None of the values below was calculated or measured; each is a machine-learned estimate of what the named method would yield. Some random noise has been added.

Our ML-DFT-HSE06 estimate of the attachment energy (one extra neutral interstitial joining a neutral cluster, positive if bound) for an interstitial H atom held at a complex of one vacancy and four Se on adjoining lattice sites in diamond cubic Si (Fd-3m) is 1.2 eV.
ML-DFT-HSE06 puts the E<sub>bind</sub> for neutral pair from neutral constituents (positive if bound) for Pd on Ge's site next to interstitial Ru in zinc-blende SiGe (F-43m, an ordered alloy) at 1.94 eV.
The value we adopt for the ML-DFT-HSE06 binding energy (positive if they attract) (between neutral defects) of an aluminum substitutional on silicon neighboring a sodium substitutional on silicon in zincblende Si₀.₅Ge₀.₅ (#216, alloy in an ordered configuration) is 0.5 eV.
The ML-DFT-HSE06 value of the binding energy E_b (positive if bound) for neutral pair from neutral constituents for a complex of a boron interstitial and cadmium at a substitutional site (B_i–Cd_Si) in Si-I is about 2.7 eV.
The value we adopt for the ML-DFT-HSE06 complex binding energy (isolated defects minus complex) for neutral pair from neutral constituents of the silver-tin pair (Ag<sub>Si</sub>–Sn<sub>Ge</sub>) in zincblende SiGe (F-43m, alloy with ordered site occupancy) is -0.21 eV.
The interstitial trapping energy obtained with ML-DFT-HSE06 for Ag at an interstitial site added to a vacancy whose nearest neighbours include four Zn in α-germanium (remark: all defects neutral) is 2.5 eV.
For nickel at the silicon position adjacent to vanadium at the germanium position in zincblende Si0.5Ge0.5 (an ordered alloy), the ML-DFT-HSE06 Eb (isolated defects minus complex) for neutral pair from neutral constituents is about 1.8 eV.
Next is Ag on Si's site next to La on Si's site in zinc-blende SiGe (F-43m, an ordered alloy), where ML-DFT-HSE06 puts the complex binding energy (neutral defects, positive means attraction) at 1.09 eV.
For the complex formed by a Fe substitutional and a Ta substitutional in diamond-cubic germanium, the ML-DFT-HSE06 binding energy (positive if they attract) (between neutral defects) is 1.93 eV.
The entry for the Cd–La complex (CdGe–LaGe) in diamond-cubic Ge records the ML-DFT-HSE06 binding energy Eb (neutral defects, positive = bound) as 1.5 eV.
